Predictions of a model fitted to DFT for materials that may not exist (not simulated directly).

When orthorhombic Hf2Ta16N20O3 (Pmmm) is calculated with ML-r²SCAN, the shear-wave speed cs is 3.6 km s⁻¹.
We ran ML-r2SCAN+rVV10 on orthorhombic Sr3Ta2O (Pbam) and found that its shear-wave speed cs is 2.0 km s⁻¹.
When trigonal BaCoO2 (P3_121) is calculated with ML-r2SCAN+U, the shear-wave speed cs is 2.4 km s⁻¹.
We ran ML-r²SCAN on orthorhombic IrZnIn2 (Cmcm) and found that its shear-wave speed cs is 1.9 km s⁻¹.
We ran ML-r²SCAN on tetragonal ScPd9In2 (P4/mmm) and found that its shear-wave speed cs is 2.1 km s⁻¹.
We ran ML-r²SCAN on orthorhombic TbRuB3 (Cmcm) and found that its shear-wave speed cs is 4.2 km s⁻¹.
We ran ML-r²SCAN on monoclinic NiGe3Ir4S16 (Pm) and found that its shear-wave speed cs is 2.7 km s⁻¹.
When tetragonal ZrMnAl5 (P4/mmm) is calculated with ML-r²SCAN, the shear-wave speed cs is 4.2 km s⁻¹.
When Ba6PdAg (R-3) is calculated with ML-r²SCAN, the shear-wave speed cs is 1.3 km s⁻¹.
We ran ML-r²SCAN on cubic BaPdAg4 (F-43m) and found that its shear-wave speed cs is 1.6 km s⁻¹.
When tetragonal BaAlAu2 (P4/mmm) is calculated with ML-r²SCAN, the shear-wave speed cs is 1.5 km s⁻¹.
We ran ML-r²SCAN on rhombohedral NbAuAgY (R-3m) and found that its shear-wave speed cs is 1.9 km s⁻¹.
We ran ML-r2SCAN+rVV10 on orthorhombic Bi2OTe2 (Ibam) and found that its shear-wave speed cs is 1.4 km s⁻¹.
When trigonal La2HfZrAl3Si3 (P3m1) is calculated with ML-r²SCAN, the shear-wave speed cs is 3.3 km s⁻¹.
When tetragonal Pd8Ga2Sn (I4/m) is calculated with ML-r²SCAN, the shear-wave speed cs is 1.9 km s⁻¹.
We ran ML-r2SCAN+U on tetragonal Sr3GaSbO7 (I4mm) and found that its shear-wave speed cs is 3.5 km s⁻¹.
When orthorhombic SrIr2Ga3 (Cmcm) is calculated with ML-r²SCAN, the shear-wave speed cs is 2.2 km s⁻¹.
We ran ML-r²SCAN on rhombohedral SrAg3Al2 (R-3) and found that its shear-wave speed cs is 2.3 km s⁻¹.
We ran ML-r²SCAN on orthorhombic ZrTi2Mn (Immm) and found that its shear-wave speed cs is 3.3 km s⁻¹.
We ran ML-r²SCAN on hexagonal Y4Sb3Se (P6_3/mmc) and found that its shear-wave speed cs is 2.7 km s⁻¹.
When Sr4Ni4O11 (Cmmm) is calculated with ML-r2SCAN+U, the shear-wave speed cs is 3.3 km s⁻¹.
We ran ML-r²SCAN on tetragonal Ta2Pd (I4/mcm) and found that its shear-wave speed cs is 2.2 km s⁻¹.
When monoclinic Mg10In2Ga3SnIr (P2_1/m) is calculated with ML-r²SCAN, the shear-wave speed cs is 2.2 km s⁻¹.
When orthorhombic Pd2CuBi3 (Pmm2) is calculated with ML-r²SCAN, the shear-wave speed cs is 1.4 km s⁻¹.
When hexagonal CaLaIn (P6_3/mmc) is calculated with ML-r²SCAN, the shear-wave speed cs is 2.4 km s⁻¹.
When triclinic ZnGa5 (P-1) is calculated with ML-r²SCAN, the shear-wave speed cs is 1.7 km s⁻¹.
When monoclinic K2BiSi3O9 (P2_1/c) is calculated with ML-r²SCAN, the shear-wave speed cs is 2.8 km s⁻¹.
When monoclinic Ta8Co2C (C2/m) is calculated with ML-r²SCAN, the shear-wave speed cs is 2.4 km s⁻¹.
We ran ML-r²SCAN on tetragonal Ca5Ge4In (P4/mmm) and found that its shear-wave speed cs is 2.7 km s⁻¹.
When monoclinic GdCo3SnP3 (Pm) is calculated with ML-r²SCAN, the shear-wave speed cs is 3.3 km s⁻¹.
When orthorhombic VMo2B4 (Immm) is calculated with ML-r²SCAN, the shear-wave speed cs is 5.5 km s⁻¹.
When Be19N12S (P63/mmc) is calculated with ML-r²SCAN, the shear-wave speed cs is 6.6 km s⁻¹.